Estimated by a model fitted to DFT

surrogate DFT (r2SCAN) predicts that vacancy-assisted diffusion of substitutional manganese on silicon sites in 3C-SiC (1- charge state) has a migration barrier of 4.34 eV.